All results below come from a machine-learned surrogate that estimates what the named method would give; none is a calculation or measurement. Some random noise has been added.

Applied to Os(0001)/B-type pentoxide-type Nb2O5(110) with 9.5e14 N atoms per square centimetre between film and substrate (remark: this method failed a lab check: a work of adhesion's change between two substrates), surrogate r2SCAN+rVV10 gives the impurity-modified work of separation as 0.8 J/m2.
Evaluating the film-substrate work of separation (including relaxation, with the impurity remaining on the surface where it is more stable) for the Ga(010)/MgF2(110) (rutile structure) interface with F at an areal density of 8.4 nm^-2 (remark: this method failed a lab check: a work of adhesion's change between two substrates) with surrogate r2SCAN+rVV10 gives about 1.0 J/m².
The entry for an overlayer of Ag(111) on Mo-ended Mo3Si(001) (A15 structure) with an amount of F equivalent to 0.70 ML at the buried interface (remark: this method has passed no lab check, and failed one on pairs that react) records the surrogate r2SCAN+rVV10 work of adhesion (energy per area to part the interface into relaxed surfaces, leaving the impurity where the energy is lower) as 0.8 J/m².
The relaxed separation work for In(101) in contact with orthorhombic perovskite-type LaGaO3(120) across an interface containing 13.5 F atoms per square nanometre (remark: this method failed a lab check: a work of adhesion's change between two substrates), according to surrogate r2SCAN+rVV10, is 1.33 J/m².
For a layer of Al(111) on a substrate of tetragonal zirconia-type HfO2(101) with Al impurities at 6.7e14 cm⁻² sandwiched between them (remark: this method failed a lab check: a work of adhesion's change between two substrates), the relaxed separation work at the surrogate r2SCAN+rVV10 level of theory is 1.4 J/m2.
The short answer is that the surrogate r2SCAN relaxed separation work (lower of the values for leaving the impurity on the film or on the substrate) for caesium chloride-type RuSi(110) covered first with 7.2 atoms of H per square nanometre and then with Os(0001) (remark: not checked against measurements) is 2.5 J/m².
When the Pb(001)/TiO2-ended SrTiO3(001) (cubic perovskite structure) stack with 8.2 Zr atoms per square nanometre between the layers (remark: not checked against measurements) is treated with surrogate r2SCAN, the work of separation after relaxation is about 2.1 J/m².
As for Al3Sc(111) bonded to rock salt-type ZrC(001) with 8.3e14 atoms/cm² of N in between (remark: not checked against measurements), the relaxed film-substrate work of separation with surrogate r2SCAN comes out at about 1.1 J/m2.
